# Approximate values from a learned model for materials that may not exist (not calculations)

[ML-r2SCANh] Ba3Tc2O7 (I4/mmm) (remark: without LO-TO splitting): highest Γ-point phonon frequency = 657 cm^-1
[ML-r2SCAN+U] GaTi2VO8 (gallium titanium vanadium oxide) (Pc, monoclinic) (remark: without LO-TO splitting): highest Γ-point phonon frequency = 861 cm^-1
[ML-DFT-r2SCAN] Na5NpSe5 (sodium neptunium selenide) (C2/m, monoclinic) (remark: without LO-TO splitting): highest Γ-point phonon frequency = 225 cm^-1
[ML-DFT-r2SCAN] Mo-Ir-In compound MoIrIn5 (P4/mmm, tetragonal) (remark: without LO-TO splitting): highest Γ-point phonon frequency = 203 cm^-1
[ML-DFT-r2SCAN] Sr15Y6P16 (strontium yttrium phosphide) (P-1, triclinic) (remark: without LO-TO splitting): highest Γ-point phonon frequency = 312 cm^-1
[ML-r2SCAN+U] FeAlO4 (iron aluminum oxide) (P21/c, monoclinic) (remark: without LO-TO splitting): highest Γ-point phonon frequency = 796 cm^-1
[ML-r2SCAN+U] Fe9Si13O29(OH)9N (P1) (remark: without LO-TO splitting): highest Γ-point phonon frequency = 3715 cm^-1
[ML-DFT-r2SCAN] Cu2CdO4 (copper cadmium oxide) (I41/a, tetragonal) (remark: without LO-TO splitting): highest Γ-point phonon frequency = 687 cm^-1
[ML-r2SCAN+U] Ni2ScAsO6 (R3) (remark: without LO-TO splitting): highest Γ-point phonon frequency = 712 cm^-1
[ML-r2SCAN+U] CaY6Mn5O18 (calcium yttrium manganese oxide) (P31m, trigonal) (remark: without LO-TO splitting): highest Γ-point phonon frequency = 670 cm^-1
[ML-r2SCAN+rVV10] Ba4Ga2Te2Se5 (P4/mbm, tetragonal) (remark: without LO-TO splitting): highest Γ-point phonon frequency = 268 cm^-1
[ML-r2SCAN+U] Li2FeAlSi4O12 (C2, monoclinic) (remark: without LO-TO splitting): highest Γ-point phonon frequency = 1108 cm^-1
[ML-r2SCAN+rVV10] SnSe (P21/m) (remark: without LO-TO splitting): highest Γ-point phonon frequency = 166 cm^-1
[ML-r2SCAN+U] TiSnMoO6 (titanium tin molybdenum oxide) (P-1, triclinic) (remark: without LO-TO splitting): highest Γ-point phonon frequency = 785 cm^-1
[ML-r2SCAN+U] CsCdF4 (P4/n) (remark: without LO-TO splitting): highest Γ-point phonon frequency = 477 cm^-1
[ML-DFT-r2SCAN] Tl4Re3S3O14 (P-1, triclinic) (remark: without LO-TO splitting): highest Γ-point phonon frequency = 1119 cm^-1